Crystal  Method  Conduction offset (film less substrate) [eV]
R-3c AlF3(11-20) with a R-3m Sr2NBr(10-14) overlayer  ML-r²SCAN+rVV10 with HSE06 band edges  -0.15
P6_3mc ZnS(10-10) [4H polytype] with a Fm-3m LiF(100) overlayer  ML-r²SCAN+rVV10 with HSE06 band edges  4.47
Fm-3m RbI(110) with a Fm-3m CaSe(100) overlayer  ML-r²SCAN+rVV10 with HSE06 band edges  -0.38
R-3m AgInO2(01-12) on Fm-3m LiF(100)  ML-r²SCAN+rVV10 with HSE06 band edges  -5.64